Estimates for ideal, clean interfaces

Compound; Method; Remark; Ideal work of separation [J m-2]
Sn(101)/Ga4GeO8(20-1) junction; ML-r2SCAN+rVV10; this method failed a lab check: work of separation; 0.64
fcc Co(111)/ZrSe2(0001) junction; ML-r2SCAN+rVV10; this method failed a lab check: work of separation; 1.18
LuRh2(110)/LiZn(110) junction; ML-r2SCAN+rVV10; -; 3.04
ScPd3(100)/LaRu2(100) junction; ML-r2SCAN+rVV10; -; 3.36